Approximate values: calculated results with some random noise added.

For a system consisting of F migration by the interstitial mechanism in SiC (F-43m, 3C, charge -1) (remark: At the lowest form or the saddle a carrier is only weakly bound, and spreads over much of the supercell; At the highest saddle the closed shell isn't the lowest electronic state), the approximate r2SCAN migration barrier (in all three dimensions) is 3.1 eV.
The approximate HSE06 value of the partition energy (inside Si less inside Si0.75Ge0.25) for bismuth occupying germanium or silicon sites at the interface of silicon grown on (001)-oriented Si0.75Ge0.25 (impurity sheet density 1.66×10¹⁴ cm⁻²) (remark: the alloy is an ordered stand-in) is -0.09 eV.
The predicted hole barrier from the lower sheet into the upper for a bilayer with ZrSe3 on top of Cu2WS4 (remark: this method failed a lab check: barrier for holes), using approximate r²SCAN+rVV10 with HSE06 band edges, is about -0.47 eV.
For the transition level above valence band (-2/-3) of C on O's site next to Y on Hf's site in monoclinic HfO2 (P21/c), approximate HSE06 yields 3.63 eV.
[approximate HSE06] The binding energy (positive if they attract) (between neutral defects) for Hf on Si's site next to Mg on Si's site in alpha-quartz SiO2 (P3221) (remark: the host may rearrange around Hf_Si–Mg_Si(0); the host may rearrange around Mg_Si(0)) is 2.27 eV.
The approximate r²SCAN+rVV10 work of separation for C2 BaTi2O5(10-1) on P-4m2 InGaP2(100) [zincblende (110)] is 0.96 J/m².
System: the Sb-doped a-Ti0.50(Si,Ge)0.50/Si0.5Ge0.5 contact (sample 2, dopant on Ge site 3 in plane 5, with 2 Ge and 2 Si neighbors); functional: approximate r²SCAN (VASP, relaxed, k points: 4, spin orbit: False); shift of the electron barrier: -0.75 eV.
For an In-site vacancy neighboring a Hf-on-In substitution (VIn–HfIn) in bixbyite indium(III) oxide (#206), approximate HSE06 gives the binding energy (positive if they attract) (between neutral defects) as about 1.41 eV.
Method: approximate r2SCAN; property: segregation energy (from the interior of Ge); structure: Cu_i at the Si0.5Ge0.5/Ge(001) heterointerface (impurity sheet density 0.78×10¹⁴ cm⁻²) (remark: another sort of site lies lower; the alloy is an ordered stand-in); value: -0.4 eV.
Using approximate r2SCAN, we find that the top of the highest hop in which the guest moves for V(Si)-mediated Se(Si) diffusion in diamond-cubic silicon (q = +1, unpaired electrons: 1) (remark: The lowest form's or the saddle's largest moves, in the smaller cell and then in HSE06, add up to over 0.8 Å, so HSE06's value is less sure) is 1.8 eV.
[approximate HSE06] The valence band offset (Si0.5Ge0.5 less Si) for the interface of Si0.5Ge0.5 on Si(111) (remark: the alloy is an ordered stand-in) is about 0.54 eV.
Question: For an O-site vacancy neighboring a Fe-on-Ti substitution (VO–FeTi) in tetragonal STO (#140) (remark: sensitive to the host's soft mode; the perfect host can distort, which the reference lacks), what is the transition level below conduction band (+4/+3) in approximate HSE06? Answer: 3.08 eV.
With the approximate r²SCAN+rVV10 functional, the work of separation for Bi (0001)/MoN-terminated δ-MoN-structured MoN (11−20) works out to about 1.04 J/m².
The approximate HSE06 value of the segregation energy (from the interior of Si0.5Ge0.5) for N substituting for Ge or Si at the Si0.5Ge0.5/Si(110) heterointerface (impurity sheet density 1.19×10¹⁴ cm⁻²) (remark: another sort of site lies lower; the alloy is an ordered stand-in) is about -0.05 eV.
Within the approximate r2SCAN approximation, the partition energy (inside In0.5Ga0.5P less inside GaAs) for Sb_As or Sb_P at the In0.5Ga0.5P/GaAs(001) interface (impurity sheet density 1.56×10¹⁴ cm⁻²) takes the value about -0.02 eV.
Going by approximate r2SCAN, the segregation energy (from the interior of Ge) for substitutional Pb on Ge or Si sites at the Ge/Si(110) interface (impurity sheet density 1.59×10¹⁴ cm⁻²) should be -0.03 eV.
Approximate r²SCAN (VASP, relaxed, k points: 4) | silicon contacted by amorphous Ti0.50Si0.50 (sample 9) with B in place of Si at site 1 of plane 4 (4 neighboring Si atoms) | shift of the electron barrier | about 0.5 eV
System: V(Zn)-mediated Si(Zn) diffusion in zinc blende ZnS (q = 0); functional: approximate r2SCAN; top of the highest hop in which the guest moves: 2.10 eV.
